# Estimates from a network trained on simulations for real and hypothetical materials

Task: estimate the ML-r2SCAN result for hexagonal K<sub>2</sub>AgAuTe<sub>2</sub> (P-6m2).
Answer: B<sub>0</sub> 29.9 GPa

Q: What does ML-r2SCAN give for Cs2ZnIn2PAuO8 (P21/c)?
A: The B<sub>0</sub> is 42.8 GPa.

Q: What does ML-r2SCAN give for tetragonal CuGaRhO<sub>4</sub> (P4<sub>1</sub>22)?
A: The B<sub>0</sub> is 187 GPa.

Q: What does ML-r2SCAN give for rhombohedral LiAl<sub>2</sub>SbO<sub>6</sub> (R3)?
A: The B<sub>0</sub> is 187 GPa.

Q: What does ML-PBEsol give for triclinic Ag<sub>40</sub>Hf<sub>15</sub>Ge (P1)?
A: The B<sub>0</sub> is 129 GPa.

Task: estimate the ML-r2SCAN+rVV10 result for tetragonal Ca<sub>2</sub>Zr<sub>2</sub>BiSb (P4mm).
Answer: B<sub>0</sub> 62 GPa

Q: What does ML-r2SCAN give for cubic HfCu<sub>3</sub>B (Pm-3m)?
A: The B<sub>0</sub> is 170 GPa.

Task: estimate the ML-r2SCAN result for Ba3NiW2N9 (P212121).
Answer: B<sub>0</sub> 76 GPa

Q: What does ML-r2SCAN give for Ti2PtGe2 (C2/m)?
A: The B<sub>0</sub> is 153 GPa.

Task: estimate the ML-r2SCAN result for trigonal Ti<sub>13</sub>Mo<sub>6</sub>N<sub>21</sub> (P-31m).
Answer: B<sub>0</sub> 297 GPa

Task: estimate the ML-r2SCAN result for rhombohedral Sc<sub>3</sub>Cu<sub>2</sub>Al<sub>7</sub> (R-3m).
Answer: B<sub>0</sub> 103 GPa

Task: estimate the ML-r2SCAN result for monoclinic Na<sub>3</sub>AlTi<sub>4</sub>Si<sub>8</sub>Te<sub>24</sub> (P2).
Answer: B<sub>0</sub> 17.0 GPa